# Machine-learning estimates (not calculations)

With ML-r2SCAN+rVV10 with HSE06 band edges, we obtain for a film of Pt(111) on CaO(001) an n-SBH of 3.37 eV. Calculations on Tl(0001) on Ga2O3(010) (β-gallia structure) with ML-r2SCAN+rVV10 with HSE06 band edges yield an n-SBH of 1.15 eV. With ML-r2SCAN+rVV10 with HSE06 band edges, we obtain for a film of Cu(111) on PbF2(110) an n-SBH of 2.46 eV. With ML-r2SCAN+rVV10 with HSE06 band edges, we obtain for a film of Ni(001) on BaO(001) an n-SBH of 1.14 eV. Calculations on a film of Cr(110) on β-silicon nitride-type Si3N4(0001) with ML-r2SCAN+rVV10 with HSE06 band edges yield an n-SBH of 3.53 eV. Calculations on a film of Al3Sc(111) on CaMoO4(001) with ML-r2SCAN+rVV10 with HSE06 band edges yield an n-SBH of 0.47 eV. Calculations on Cr(110) on CdF2(111) (fluorite structure) with ML-r2SCAN+rVV10 with HSE06 band edges yield an n-SBH of 0.17 eV. Calculations on a film of Ir(111) on MgGa2O4(001) with ML-r2SCAN+rVV10 with HSE06 band edges yield an n-SBH of 2.08 eV. Calculations on a film of Ti(0001) on α-cristobalite-type SiO2(001) with ML-r2SCAN+rVV10 with HSE06 band edges yield an n-SBH of 2.71 eV. With ML-r2SCAN+rVV10 with HSE06 band edges, we obtain for a film of Rh(001) on Ta2O5(110) an n-SBH of 2.04 eV. With ML-r2SCAN+rVV10 with HSE06 band edges, we obtain for a film of Hf(0001) on TiO2-terminated BaTiO3(001) an n-SBH of -0.09 eV. Calculations on a film of Bi(0001) on CaMoO4(112) with ML-r2SCAN+rVV10 with HSE06 band edges yield an n-SBH of 0.67 eV. Calculations on a film of Bi(0001) on LaAlO3(11−20) with ML-r2SCAN+rVV10 with HSE06 band edges yield an n-SBH of 1.85 eV. With ML-r2SCAN+rVV10 with HSE06 band edges, we obtain for a film of AgMg(110) on corundum-type Al2O3(11−20) an n-SBH of 2.78 eV. Calculations on a film of Zn(0001) on LaOCl(001) with ML-r2SCAN+rVV10 with HSE06 band edges yield an n-SBH of 1.71 eV. With ML-r2SCAN+rVV10 with HSE06 band edges, we obtain for a film of K(110) on Hf-terminated SrHfO3(010) an n-SBH of 0.78 eV. Calculations on Sn(100) on Ta2O5(110) (B-type pentoxide structure) with ML-r2SCAN+rVV10 with HSE06 band edges yield an n-SBH of 1.68 eV. With ML-r2SCAN+rVV10 with HSE06 band edges, we obtain for a film of In(101) on KBr(110) an n-SBH of 2.18 eV. With ML-r2SCAN+rVV10 with HSE06 band edges, we obtain for Nb(110) on Ga2O3(0001) (corundum structure) an n-SBH of 0.69 eV. Calculations on AgMg(110) on BaO(110) (rock salt structure) with ML-r2SCAN+rVV10 with HSE06 band edges yield an n-SBH of 0.38 eV. Calculations on a film of Sr(001) on La-terminated La2SiO5(010) with ML-r2SCAN+rVV10 with HSE06 band edges yield an n-SBH of 1.11 eV. Calculations on a film of Pb(001) on YOF(0001) with ML-r2SCAN+rVV10 with HSE06 band edges yield an n-SBH of 2.85 eV. With ML-r2SCAN+rVV10 with HSE06 band edges, we obtain for Cu(001) on ZnTiO3(10−14) (ilmenite structure) an n-SBH of 1.30 eV. With ML-r2SCAN+rVV10 with HSE06 band edges, we obtain for Ag(001) on Ca-ended CaTiO3(010) (orthorhombic perovskite structure) an n-SBH of 1.35 eV.